Crystal, Method, Barrier height for holes going from the film to the substrate [eV]
orthorhombic InVO4 (010)/cubic TiPtSn (100), ML-r2SCAN+rVV10 with HSE06 band edges, -3.13
orthorhombic Sr2SnS4 (100)/trigonal Te (10-10), ML-r2SCAN+rVV10 with HSE06 band edges, -1.46
delafossite CuCrO2 (1-102)/cubic KCl (100), ML-r2SCAN+rVV10 with HSE06 band edges, 2.49
trigonal BaMg2Sb2 (0001)/cubic AlP (110), ML-r2SCAN+rVV10 with HSE06 band edges, 0.99
cubic ScN (100)/cubic BaSnO3 (100), ML-r2SCAN+rVV10 with HSE06 band edges, 2.29
hexagonal BeO (0001)A/cubic CaO (100), ML-r2SCAN+rVV10 with HSE06 band edges, -1.28
orthorhombic TaVO5 (100)/tetragonal HgCdTe2 (100) [zincblende (110)], ML-r2SCAN+rVV10 with HSE06 band edges, -3.50
monoclinic InGa3N4 (010) [wurtzite (11-20)]/tetragonal CuGaS2 (110), ML-r2SCAN+rVV10 with HSE06 band edges, -0.70